Machine-learning estimates, not calculations

We ran ML-r2SCAN+rVV10 on a hexagonal TiB2(0001)/CsCl-type NdHg(111) stack and found that its work of separation is 3.74 J/m². We ran ML-r2SCAN+rVV10 on Pnma HfSi(001) on I41/amd TiO2(101) (remark: this method failed a lab check: work of separation) and found that its work of separation is 1.32 J/m². We ran ML-r2SCAN+rVV10 on P42/n Nb3Si(110) on Pm-3m TbHg(110) and found that its work of separation is 3.05 J/m². We ran ML-r2SCAN+rVV10 on R-3m YOF(0001) on Fm-3m NaF(100) and found that its work of separation is 0.45 J/m². We ran ML-r2SCAN+rVV10 on P21/m TiS3(10-1) on I-43d Th3Sb4(110) and found that its work of separation is 0.83 J/m². We ran ML-r2SCAN+rVV10 on the interface between Li(110) and In2O3(11−20) (corundum structure) (remark: this method failed a lab check: a work of adhesion's change between two substrates) and found that its work of separation is 2.88 J/m². We ran ML-r2SCAN+rVV10 on an orthorhombic ZnSb(010)/cubic InP(110) stack and found that its work of separation is 0.9 J/m². We ran ML-r2SCAN+rVV10 on a rhombohedral PtTe(0001)/cubic Mo3Ga(111) stack and found that its work of separation is 2.49 J/m². When the interface between Fe(110) and MgO(001) (rock salt type) is calculated with ML-r2SCAN+rVV10 (remark: this method failed a lab check: a work of adhesion's change between two substrates), the work of separation is 1.21 J/m². We ran ML-r2SCAN+rVV10 on a FeB-type ZrGe(010)/hexagonal HfB2(10-11) stack and found that its work of separation is 3.08 J/m². We ran ML-r2SCAN+rVV10 on P42/mnm MnF2(100) on R-3m AgScO2(01-12) and found that its work of separation is 0.81 J/m². We ran ML-r2SCAN+rVV10 on Fm-3m Ca(100) on Cmcm YSi(010) and found that its work of separation is 1.13 J/m². We ran ML-r2SCAN+rVV10 on a hexagonal WC(10-10)/cubic BP(100) stack (remark: this method failed a lab check: work of separation) and found that its work of separation is 3.63 J/m². When the interface between Cd(0001) and MgF2(101) (rutile type) is calculated with ML-r2SCAN+rVV10 (remark: this method failed a lab check: a work of adhesion's change between two substrates), the work of separation is 0.3 J/m². We ran ML-r2SCAN+rVV10 on a L12 CuAu3(100)/cubic Ca3SnO(110) stack (remark: this method failed a lab check: work of separation) and found that its work of separation is 2.05 J/m². We ran ML-r2SCAN+rVV10 on an orthorhombic CaCl2(010)/rhombohedral RbNdS2(10-14) stack and found that its work of separation is 0.52 J/m². We ran ML-r2SCAN+rVV10 on Fm-3m PtIn2(111) on I4/mcm Ir3Si(110) and found that its work of separation is 3 J/m². We ran ML-r2SCAN+rVV10 on the interface between CuZn(110) and Zr-terminated CaZrO3(010) (orthorhombic perovskite type) (remark: this method failed a lab check: a work of adhesion's change between two substrates) and found that its work of separation is 1.08 J/m². We ran ML-r2SCAN+rVV10 on an orthorhombic V3B4(001)/tetragonal SrS2(001) stack (remark: this method failed a lab check: work of separation) and found that its work of separation is 2.85 J/m². We ran ML-r2SCAN+rVV10 on a Pu2C3-type Y2C3(110)/fcc Pd(111) stack and found that its work of separation is 3.35 J/m². When the interface between Ag(001) and ZrC(110) (rock salt type) is calculated with ML-r2SCAN+rVV10 (remark: this method has passed no lab check, and failed one on pairs that react), the work of separation is 2.26 J/m². When Pm-3m Cu3Au(110) on Pnma NaMgF3(001) is calculated with ML-r2SCAN+rVV10 (remark: this method failed a lab check: work of separation), the work of separation is 0.74 J/m². We ran ML-r2SCAN+rVV10 on the interface between Na(110) and SrMoO3(110) (cubic perovskite type) (remark: this method has passed no lab check, and failed one on pairs that react) and found that its work of separation is 0.8 J/m². We ran ML-r2SCAN+rVV10 on a tetragonal FeNi(100)/orthorhombic CaH2(001) stack (remark: this method failed a lab check: work of separation) and found that its work of separation is 1.76 J/m².